- Mg2RhCo2 in #139: ML-GGA-PBEsol predicted band gap 0.00 eV
- YTaSbO6 in P-1: ML-r²SCAN+U predicted band gap 2.91 eV
- SnNbO3 in #46: ML-r²SCAN+rVV10 predicted band gap 0.00 eV
- Zr3Sc4TiMnN3 in #119: ML-r²SCAN predicted band gap 0.00 eV
- YInAsN in P-1: ML-r²SCAN predicted band gap 0.97 eV
- NiSO4 in #216: ML-r²SCAN predicted band gap 2.80 eV
- NbGaAl in #63: ML-r²SCAN predicted band gap 0.00 eV
- Mg2Cd4Si7Sn14 in #215: ML-r²SCAN predicted band gap 0.14 eV